Estimates, from a fitted model

ML-estimated E_g [eV]:
NiO0.73F0.27: 3.73
K0.99Na0.01PrO2: 4.62
Cr4GaAgS8: 1.53
GaCr4SbS9: 1.00
B3Eu2Nd7S20Zn3: 1.90
Hg2Cs4Se5: 2.41
MgCsSe3Sb (P21/c): 1.87
Hg6Ag2Cd6Mg3Se16: 1.22
Mg2TePtS7: 1.61
Fe2CsSe6: 0.99
AgSrPO4: 4.23
La2H2PCl: 1.84
ZnSc2S3Se: 1.87
Ca2S4.4Sb2Te0.6: 1.43
Bi2Zn5Mg4Cl2O11: 3.33
VSe0.99S1.01: 0.48
Sr3F3SbS3: 2.44
RhSbV: 0.27
TiMgLu2O6: 3.88
K0.1Rb1.9PtI6: 1.31
Ge0.45Sn0.55O2: 3.96
In2V6Se6: 0.38
Rb0.06K2.94Ta3B2O12: 4.22
Ni0.96Mg0.04As2O6: 3.65